Surrogate-model predictions

ML-r2SCAN+rVV10 gives a LuMg(110)/Ti₅Al₂C₃(0001) stack an interface separation energy of 2.94 J/m2.

ML-r2SCAN+rVV10 predicts that a Be(101̄1)/ZnSnP₂(110) stack (remark: this method failed a lab check: work of separation) has an interface separation energy of 1.66 J/m2.

ML-r2SCAN+rVV10 gives Fdd2 Y3Ge5(001) on I4/mmm Ba3In2O6(001) (remark: this method failed a lab check: work of separation) an interface separation energy of 0.72 J/m2.

ML-r2SCAN+rVV10 predicts that a DyH₂(111)/LaPb₃(111) stack has an interface separation energy of 1.31 J/m2.

ML-r2SCAN+rVV10 gives a LaS(100)/Th(111) stack an interface separation energy of 1.4 J/m2.

ML-r2SCAN+rVV10 gives an IrSi(010)/TiIr₃(111) stack an interface separation energy of 4.49 J/m2.

ML-r2SCAN+rVV10 predicts that Cu(001) on LiYF4(112) (scheelite structure) (remark: this method failed a lab check: a work of adhesion's change between two substrates) has a work of interfacial separation per unit area of 0.47 J/m2.

ML-r2SCAN+rVV10 gives Cmcm BaPd(010) on Fm-3m CsH(110) (remark: this method failed a lab check: work of separation) an interface separation energy of 0.4 J/m2.

ML-r2SCAN+rVV10 predicts that I4/mmm In(101) on Pbcn FeAl3Si2(001) has an interface separation energy of 1.75 J/m2.

ML-r2SCAN+rVV10 predicts that a LaRu₂(110)/RuAl(110) stack has an interface separation energy of 3.88 J/m2.

ML-r2SCAN+rVV10 gives an Ir₄Si₅(100)/rhombohedral BaTiO₃(112̄0) stack (remark: this method failed a lab check: work of separation) an interface separation energy of 0.99 J/m2.

ML-r2SCAN+rVV10 gives an AuSn(101̄0)/ZrB₂(101̄1) stack an interface separation energy of 1.91 J/m2.